Estimated by a model fitted to DFT

With surrogate r2SCAN, we obtain for migration of the $\mathrm{Ba_{B}}$–$\mathrm{V_{B}}$ pair in zincblende boron monoarsenide in F$\bar{4}$3m, no. 216 (charge state -4) a migration barrier of 3.78 eV.

With ML-estimated r2SCAN, we obtain for diffusion of interstitial bismuth in bulk 2H-tungsten(IV) selenide in P6$_{3}$/mmc, no. 194 (charge state +1) a migration barrier of 1.5 eV.

Calculations on diffusion of interstitial tungsten in tetragonal zirconium(IV) oxide in P4$_{2}$/nmc, no. 137 (charge state +6) with ML-r2SCAN yield a migration barrier of 3.2 eV.

Calculations on diffusion of interstitial tantalum in ordered crystalline indium gallium zinc oxide in P2/m, no. 10 (charge state +3) with surrogate r2SCAN yield a migration barrier of 1.13 eV.

With ML-predicted r2SCAN, we obtain for diffusion of interstitial indium in 3C-carborundum in F$\bar{4}$3m, no. 216 (charge state +3) a migration barrier of 3.37 eV.

Calculations on migration of the $\mathrm{Hf_{Zn}}$–$\mathrm{V_{Zn}}$ pair in zincblende zinc monosulfide in F$\bar{4}$3m, no. 216 (charge state 0) with ML-r2SCAN yield a migration barrier of 1.63 eV.

With estimated r2SCAN, we obtain for migration of the $\mathrm{Si_{Al}}$–$\mathrm{V_{Al}}$ pair in aluminium arsenide (charge state -2) a migration barrier of 2.34 eV.

Calculations on diffusion of interstitial tungsten in bixbyite scandium sesquioxide in Ia$\bar{3}$, no. 206 (charge state +6) with ML-predicted HSE06 yield a migration barrier of 2.48 eV.